Machine-learning estimates, not calculations

estimated r2SCAN+rVV10 gives Pm-3m MgPd(110) on Fm-3m LaMg3(110) an interface separation energy of 2.14 J m⁻². estimated r2SCAN+rVV10 predicts that cubic La2Hf2O7(110) on a tetragonal Cu2HgGeS4(110) substrate has an interface separation energy of 0.67 J m⁻². estimated r2SCAN+rVV10 gives Pbca HfO2(010) on Fm-3m KF(100) an interface separation energy of 1.11 J m⁻². estimated r2SCAN+rVV10 gives cubic Cu3NbS4(110) on a rhombohedral ZnSnF6(01-12) substrate an interface separation energy of 0.54 J m⁻². estimated r2SCAN+rVV10 gives rock-salt ThP(100) on a FeB-type ZrGe(110) substrate an interface separation energy of 1.59 J m⁻². estimated r2SCAN+rVV10 predicts that hexagonal Be(10-11) on a tetragonal V8N(100) substrate has an interface separation energy of 4.79 J m⁻². estimated r2SCAN+rVV10 predicts that tetragonal Sn(110) on a rhombohedral Y6WO12(10-11) substrate (remark: this method failed a lab check: work of separation) has an interface separation energy of 1.14 J m⁻². estimated r2SCAN+rVV10 predicts that C2/m TaAs2(20-1) on I4/mmm Sr4As2O(001) (remark: this method failed a lab check: work of separation) has an interface separation energy of 0.97 J m⁻². estimated r2SCAN+rVV10 predicts that fluorite-type PrH2(111) on a L12 Ni3Si(110) substrate has an interface separation energy of 3.1 J m⁻². estimated r2SCAN+rVV10 gives hexagonal NiSb(0001) on a cubic Mo3Si(111) substrate an interface separation energy of 4.77 J m⁻². estimated r2SCAN+rVV10 predicts that orthorhombic KO(111) on a rhombohedral Sr3P2O8(0001) substrate has an interface separation energy of 0.61 J m⁻². estimated r2SCAN+rVV10 predicts that orthorhombic Zr2Se(010) on a hcp Er(10-11) substrate has an interface separation energy of 2.68 J m⁻². estimated r2SCAN+rVV10 gives orthorhombic FeB(210) on a double perovskite Ca3WO6(001) substrate (remark: this method failed a lab check: work of separation) an interface separation energy of 1.5 J m⁻². estimated r2SCAN+rVV10 predicts that hexagonal NbN(10-10) on a cubic Laves phase YPt2(111) substrate has an interface separation energy of 2.49 J m⁻². estimated r2SCAN+rVV10 predicts that I41/amd Mo2N(101) on Fm-3m CdF2(111) (remark: this method failed a lab check: work of separation) has an interface separation energy of 1.77 J m⁻². estimated r2SCAN+rVV10 predicts that a Fe(110)/Sc-ended ScB2(0001) stack (remark: this method has passed no lab check, and failed one on pairs that react) has a work of interfacial separation per unit area of 3.88 J m⁻².